Machine-learning estimates, not calculations

{"formula": "calcium(001) on top of tantalum pentoxide (100)", "xc": "ML-r2SCAN+rVV10", "remark": "this method failed a lab check: a work of adhesion's change between two substrates", "work of separation [J/m2]": 1.74}
{"formula": "copper(111) [Fm-3m]/strontium yttrium oxide (100) [Pnma]", "xc": "ML-r2SCAN+rVV10", "remark": "this method failed a lab check: work of separation", "work of separation [J/m2]": 0.79}